V3Pt on ZnO(0001) by ML-r2SCAN meta-GGA -> interfacial energy γ -0.64 J m⁻²
AlP(001)/Ti3Pt5 interface by ML-r2SCAN meta-GGA -> interfacial energy γ 0.90 J m⁻²
BP(001)/Er3Si5 interface by ML-r2SCAN meta-GGA -> interfacial energy γ 0.63 J m⁻²
β-Ga2O3(100)/NbGe2 interface by ML-r2SCAN meta-GGA -> interfacial energy γ 1.60 J m⁻²
GaN(10-10)/Cr3Ge interface by ML-r2SCAN meta-GGA -> interfacial energy γ 2.34 J m⁻²
O-terminated diamond(001)/Sr interface by ML-r2SCAN meta-GGA -> interfacial energy γ -4.73 J m⁻²
4H-SiC(0001)/ZrNi3 interface by ML-r2SCAN meta-GGA -> interfacial energy γ 1.33 J m⁻²
ZnO(000-1)/Sn4As3 interface by ML-r2SCAN meta-GGA -> interfacial energy γ 0.85 J m⁻²
GaN(0001)/Hf3Rh5 interface by ML-r2SCAN meta-GGA -> interfacial energy γ 1.65 J m⁻²
Si(110)/ZrN interface, with interfacial La by ML-r2SCAN meta-GGA -> interfacial energy γ 1.00 J m⁻²
Ga2AsSb(110)/Eu interface by ML-r2SCAN meta-GGA -> interfacial energy γ -2.85 J m⁻²
HfGa3 on Si(111) by ML-r2SCAN meta-GGA -> interfacial energy γ 1.02 J m⁻²
BeTe(001)/PdAs2 interface by ML-r2SCAN meta-GGA -> interfacial energy γ 1.01 J m⁻²
Sc2Pt on InP(110) by ML-r2SCAN meta-GGA -> interfacial energy γ -0.77 J m⁻²
SiGe(110)/Ti3Sb interface by ML-r2SCAN meta-GGA -> interfacial energy γ 0.05 J m⁻²
CaGe on InAlAs2(110) by ML-r2SCAN meta-GGA -> interfacial energy γ -0.27 J m⁻²
Tb on AlN(10-10) by ML-r2SCAN meta-GGA -> interfacial energy γ 0.42 J m⁻²
PdCu3 on SiGe(001) by ML-r2SCAN meta-GGA -> interfacial energy γ 0.22 J m⁻²
α-Ga2O3(0001)/V2AlC interface by ML-r2SCAN meta-GGA -> interfacial energy γ -2.33 J m⁻²
6H-SiC(0001)/Pd3P interface by ML-r2SCAN meta-GGA -> interfacial energy γ 1.13 J m⁻²
InAlAs2(110)/VP4 interface by ML-r2SCAN meta-GGA -> interfacial energy γ 1.09 J m⁻²
In2AsP(001)/VCoSi interface by ML-r2SCAN meta-GGA -> interfacial energy γ 1.44 J m⁻²
IrSn2 on Ge(001) by ML-r2SCAN meta-GGA -> interfacial energy γ 0.83 J m⁻²
Cu3Se2 on CdTe(001) by ML-r2SCAN meta-GGA -> interfacial energy γ 0.24 J m⁻²
AlN(10-10)/YNi3 interface by ML-r2SCAN meta-GGA -> interfacial energy γ 1.53 J m⁻²
InGaAs2(001)/Zr2Ni interface by ML-r2SCAN meta-GGA -> interfacial energy γ -0.62 J m⁻²
H-terminated diamond(111)/YB2 interface by ML-r2SCAN meta-GGA -> interfacial energy γ 0.72 J m⁻²
ZnSe(001)/IrSn2 interface by ML-r2SCAN meta-GGA -> interfacial energy γ 0.96 J m⁻²
ScCo on 4H-SiC(0001) by ML-r2SCAN meta-GGA -> interfacial energy γ 1.52 J m⁻²
GaAs(001)/PdTe interface by ML-r2SCAN meta-GGA -> interfacial energy γ 0.65 J m⁻²
c-BN(001)/HfSn interface by ML-r2SCAN meta-GGA -> interfacial energy γ 2.41 J m⁻²
MgIn on c-BN(001) by ML-r2SCAN meta-GGA -> interfacial energy γ 3.61 J m⁻²